Estimated by a model fitted to DFT

estimated r2SCAN+rVV10 run on cubic Fe (111)/cubic Cs2GeF6 (111) (remark: this method failed a lab check: work of separation) finished: W_sep = 0.36 J/m2
estimated r2SCAN+rVV10 run on bct In (001)/orthorhombic FeAl6 (100) finished: W_sep = 1.31 J/m2
estimated r2SCAN+rVV10 run on P-6m2 WN(10-10) on P21/c Pb2O3(10-2) (remark: this method failed a lab check: work of separation) finished: W_sep = 1.01 J/m2
estimated r2SCAN+rVV10 run on cubic CoAl (100)/tetragonal BaWO4 (001) (remark: this method failed a lab check: work of separation) finished: W_sep = 1.62 J/m2
estimated r2SCAN+rVV10 run on trigonal SrZn2P2 (0001)/low-temperature CrI3 (0001) finished: W_sep = 0.43 J/m2
estimated r2SCAN+rVV10 run on face-centered cubic Al (111)/orthorhombic V6Si5 (010) finished: W_sep = 3.07 J/m2
estimated r2SCAN+rVV10 run on bct In (101)/1:2 ordered perovskite Ba3MgNb2O9 (0001) (remark: this method failed a lab check: work of separation) finished: W_sep = 1.02 J/m2
estimated r2SCAN+rVV10 run on Ba (110) on an OsB2 (110) substrate (remark: this method has passed no lab check, and failed one on pairs that react) finished: W_sep = 2.03 J/m2
estimated r2SCAN+rVV10 run on Pm-3n W(100) on P6/mmm YGa2(0001) finished: W_sep = 3.53 J/m2
estimated r2SCAN+rVV10 run on orthorhombic ZrGe2 (001)/cubic ZrB12 (100) finished: W_sep = 2.31 J/m2
estimated r2SCAN+rVV10 run on trigonal BaMg2Sb2 (0001)/rhombohedral NaHF2 (01-12) finished: W_sep = 0.62 J/m2
estimated r2SCAN+rVV10 run on cubic HfN (100)/hexagonal YSi2 (10-10) finished: W_sep = 1.83 J/m2
estimated r2SCAN+rVV10 run on tetragonal AgGaS2 (101)/tetragonal SnF4 (001) finished: W_sep = 0.24 J/m2
estimated r2SCAN+rVV10 run on Li (110) on a tungsten carbide-type TaN (10−10) substrate (remark: this method has passed no lab check, and failed one on pairs that react) finished: W_sep = 2.1 J/m2
estimated r2SCAN+rVV10 run on Zn (0001) on a K-terminated KMgF3 (001) substrate (remark: this method failed a lab check: a work of adhesion's change between two substrates) finished: W_sep = 0.24 J/m2
estimated r2SCAN+rVV10 run on hexagonal Ta3AlC2 (0001)/D03 LaMg3 (100) finished: W_sep = 2.53 J/m2
estimated r2SCAN+rVV10 run on Fm-3m ZrN(100) on P4/nmm SrHCl(001) (remark: this method failed a lab check: work of separation) finished: W_sep = 0.44 J/m2
estimated r2SCAN+rVV10 run on orthorhombic PdGe (101)/orthorhombic PtSi (011) finished: W_sep = 2.16 J/m2
estimated r2SCAN+rVV10 run on hexagonal Pt2B (10-10)/cubic Li2Te (111) (remark: this method failed a lab check: work of separation) finished: W_sep = 0.87 J/m2
estimated r2SCAN+rVV10 run on cubic InP (110)/cubic RbAu (100) finished: W_sep = 0.95 J/m2
estimated r2SCAN+rVV10 run on orthorhombic LaRh (111)/orthorhombic YGe (001) finished: W_sep = 1.98 J/m2
estimated r2SCAN+rVV10 run on β-ZrMo2O8 (001)/orthorhombic LaRhO3 (001) finished: W_sep = 1.42 J/m2
estimated r2SCAN+rVV10 run on rhombohedral perovskite LaCuO3 (01-12)/orthorhombic BaI2 (100) (remark: this method failed a lab check: work of separation) finished: W_sep = 0.46 J/m2
estimated r2SCAN+rVV10 run on tetragonal ZnGa2Te4 (100)/monoclinic Ga2O3 (100) finished: W_sep = 0.2 J/m2
estimated r2SCAN+rVV10 run on cubic V3Ge (110)/α-Ti2Se (110) finished: W_sep = 3.98 J/m2
estimated r2SCAN+rVV10 run on CrB-type TaB (001)/monoclinic In2Ge2O7 (111) (remark: this method failed a lab check: work of separation) finished: W_sep = 3.06 J/m2
estimated r2SCAN+rVV10 run on tetragonal FeNi (001)/chalcopyrite CuBS2 (101) (remark: this method failed a lab check: work of separation) finished: W_sep = 2.68 J/m2
estimated r2SCAN+rVV10 run on cubic Pd13Te3 (111)/monoclinic CaGa4O7 (20-1) (remark: this method failed a lab check: work of separation) finished: W_sep = 1.66 J/m2
estimated r2SCAN+rVV10 run on cubic KHgF3 (100)/M-GdNbO4 (110) finished: W_sep = 1.63 J/m2
estimated r2SCAN+rVV10 run on cubic ZrC (100)/β-Co (111) finished: W_sep = 2.98 J/m2
estimated r2SCAN+rVV10 run on D03 LaMg3 (100)/tetragonal BaTe3 (001) (remark: this method failed a lab check: work of separation) finished: W_sep = 1.99 J/m2
estimated r2SCAN+rVV10 run on body-centered cubic Mo (110)/body-centered cubic Ta (100) finished: W_sep = 4.82 J/m2